Compound & Space group & Case & Theory & Remark & Result \\
\hline
TeRuZn2 & P2_1/m, #11 & - & ML-r²SCAN & - & interband ε2 (1 eV) 12.7 \\
Pd2CuScZr2Mg3Ca3 & F-43m, #216 & - & ML-r2SCAN+rVV10 & - & density 4.41 g/cm³ \\
MoZn3O6 & R3, #146 & - & ML-r2SCAN+U & - & magnetisation 0.008 T \\
MnP-structured IrSi(011) with an Ir(001) overlayer & - & - & ML-r2SCAN+rVV10 & this method failed a lab check & work of adhesion (at most twice the metal's surface energy) 4.57 J/m² \\
RhGa6Mg2 & Imm2, #44 & - & ML-r²SCAN & - & elastic constant (C11) 116 GPa \\
Tl3Ce3PaS8 & R-3m & at 300 K & ML-r2SCAN+rVV10 & - & frequency below which heat is carried (90%) 128 cm-1 \\
Mg2Li3 & R-3m, #166 & - & ML-r²SCAN & - & transverse sound speed 3.55 km/s \\
In2BaAs & P4/mmm, #123 & - & ML-r2SCAN+rVV10 & - & highest plasma frequency 5.62 eV \\
PdNbTiHf & P4mm, #99 & - & ML-r²SCAN & - & highest plasma frequency 5.12 eV \\
SrLaMg4Pt2 & Amm2 & - & ML-r²SCAN & - & reflectance (550 nm) 57.6 % \\
glassy In0.67Nb0.19Si0.14O1.76 & - & - & ML-r2SCAN with HSE06's shift & a learned potential made the glass; this method failed a lab check & refractive index at 633 nm 2.028 \\
Pt4Sc3 & R-3, #148 & - & ML-r²SCAN & - & vibrational free energy (1000 K) -468 meV/atom \\